Predictions of a model fitted to DFT for materials that may not exist (not simulated directly):

Ti2Si2O7 [P21/c] | ML-r²SCAN+U | valence-band hole effective mass 20.0 mₑ
La₂P₂OsO₁₁ [No. 87] | ML-r2SCAN | estimated energy band gap 0.73 eV
HfO₂–Y₂O₃–TiO₂ glass (64 mol% HfO₂, 12.4 mol% Y₂O₃, 23.6 mol% TiO₂) | ML-r²SCAN+rVV10 (remark: a learned potential made the glass) | material density 7.51 g/cc
Rh(001) on Li₃PO₄(110) (lithiophosphate type) | ML-r²SCAN+rVV10 (remark: this method failed a lab check) | reversible work per unit area to separate the interface into two free surfaces 0.72 J/m²
Ni12IrPt3 [Pmmm] | ML-r2SCAN | unscreened plasma frequency 5.01 eV
CaMg₂Sn₂ intermetallic [No. 164], (10-15) face | ML-r²SCAN+rVV10 | workfunction 3.84 eV
double-layer black H | ML-r²SCAN+rVV10 (remark: this method failed a lab check) | energy per unit area required to separate the layers 0.318 J/m²
RbSbTeO6 [Imma] | ML-r2SCAN | modulus of elasticity in shear 89 GPa
In0.875Ga0.125As0.8125P0.1875/AlAs0.375Sb0.625 on GaSb(001) | ML-HSE06+SOC (remark: this method failed a lab check) | VBO (In₀.₈₇₅Ga₀.₁₂₅As₀.₈₁₂₅P₀.₁₈₇₅ − AlAs₀.₃₇₅Sb₀.₆₂₅) -0.06 eV
InIr on amorphous ZrO2 | ML-r2SCAN (remark: a learned potential made the glass; this method failed a lab check) | effective workfunction Φ_eff 4.08 eV
calcium scandium oxide CaSc₂O [No. 129] | ML-HSE06 | estimated energy band gap 0.00 eV
calcium iridium germanide Ca₂Ir₃Ge₅ [No. 72], germanium–iridium anti-site defect pair, charge: 0 | ML-r2SCAN | swap energy ΔE_swap for two nearby atoms 1.63 eV
Fe₃Be intermetallic [No. 221] | ML-r²SCAN, quasi-harmonic to first order | r²SCAN orientation-averaged coefficient of linear thermal expansion at 300 K 10.5 ppm/°C
LaScO₃/Ba₀.₅Ca₀.₅ZrO₃ interface (substrate: BiScO₃(001)) | an ML model of a dielectric-dependent hybrid+SOC (remark: this method failed a lab check) | VBO (LaScO₃ − Ba₀.₅Ca₀.₅ZrO₃) 0.56 eV
La₆Ru₃Ga intermetallic [No. 11], (20-1) face | ML-r2SCAN | workfunction 2.84 eV
SnP₄Se₈ [No. 216], (100) face, from the bulk band edges | ML-r²SCAN+rVV10 | ionization potential (IP) 5.27 eV